Machine-learning estimates for real and hypothetical materials (not first-principles results).

We ran ML-r2SCAN+rVV10 with HSE06 band edges on the point defect Na_Ca in Bi2Mg2Ca (P-3m1, no. 164) (growth conditions giving the lowest defect formation energy) (remark: further charges may be stable) and found that its defect formation enthalpy with the Fermi energy at midgap is -0.3 eV.
We ran ML-r2SCAN+rVV10 on monolayer WSe2 supported on V(110) and found that its work of separation without relaxation is 1.5 J/m².
When Ba4InSiTe4As4 (R-3) (at 300 K) is calculated with ML-r2SCAN+rVV10, the lattice thermal conductivity without isotope scattering is 0.6 W/m-K.
We ran ML-r2SCAN+rVV10 on amorphous Ge25Sb31Se33S11 (remark: a learned potential made the glass) and found that its mass density ρm is 5.0 g/cm3.
We ran ML-DFT (r2SCAN) on AuCu2Sc (I4/mmm, no. 139) and found that its Drude plasma frequency is 4.7 eV.
We ran ML-r2SCAN+rVV10 on hexagonal BN(0001)/Bi2TeO5(100) (remark: this method failed a lab check) and found that its work of separation is 0.3 J/m².
When monolayer PbI2 on TaC(100) is calculated with ML-r2SCAN+rVV10 with HSE06 band edges (remark: this method failed a lab check), the n-type Schottky barrier height is -0.5 eV.
We ran ML-DFT (r2SCAN) on the (-121) surface of Mg6Bi2O9 (P-1, no. 2) and found that its VBM depth below vacuum is 4.9 eV.
When the (10-10) surface of Pt2LaB (P6_222, no. 180) is calculated with ML-DFT (r2SCAN), the vacuum work function is 3.4 eV.
When SiH4N2S (Pnma, no. 62) is calculated with ML-r2SCAN+rVV10, the compression modulus is 21 GPa.
When the (110) surface of Cu2Pd5Ba3 (Pbam, no. 55) is calculated with ML-DFT (r2SCAN), the vacuum work function is 2.5 eV.
When melt-quenched amorphous Ta0.63Ga0.25Si0.12O2.19 is calculated with ML-r2SCAN+rVV10 (remark: a learned potential made the glass), the E_form is -2.8 eV atom⁻¹.
We ran ML-r2SCAN+rVV10 with HSE06 band edges on the KI(100)/SrUO4(01-12) heterojunction and found that its valence band step from SrUO4 to KI is 1.0 eV.
When the interface between TiC and CdZnTe2(110) is calculated with ML-r2SCAN with HSE06 band edges (remark: this method failed a lab check), the n-type Schottky barrier height is 0.5 eV.
When the (103) surface of TaCo2LaBa2O8 (P4/mmm, no. 123) is calculated with ML-DFT (r2SCAN), the VBM depth below vacuum is 4.0 eV.
We ran ML-DFT (r2SCAN) on Ca4Si8O17(BO3)2 (P1) and found that its static εr is 6.4.
We ran ML-r2SCAN with HSE06's shift on amorphous C88Na7B5 oxynitride with 39% N (remark: a learned potential made the glass; this method failed a lab check) and found that its predicted Tauc gap is 3.7 eV.
When the neutral point defect V_Ir in Sn8IrCa4 (Pmm2, no. 25) (Ir-rich growth conditions) is calculated with ML-DFT (r2SCAN), the energy of formation is 1.6 eV.
We ran ML-r2SCAN+rVV10 on V-terminated VB2(0001) (aluminium diboride structure) covered by Pt(001) (remark: this method failed a lab check) and found that its work of separation is 6.1 J/m².
When SrPdSb2 (Cmcm) is calculated with ML-DFT (r2SCAN), the rigidity modulus is 19 GPa.
We ran ML-r2SCAN+rVV10 on WO3(001)/Sc2O3(110) (remark: this method failed a lab check) and found that its work of separation is 0.7 J/m².
We ran ML-r2SCAN+rVV10 on a-GaGeTe (atomic ratio Ga:Ge:Te = 14:19:67) (remark: a learned potential made the glass) and found that its mass density ρm is 5.4 g/cm3.
We ran ML-DFT-PBEsol on the (110) surface of Ta5Si4 (P4_12_12, no. 92) and found that its vacuum work function is 4.6 eV.
When a neutral O vacancy in TlNi2NbO6 (I-4) (O-rich) is calculated with ML-DFT (r2SCAN), the energy of formation is 2.0 eV.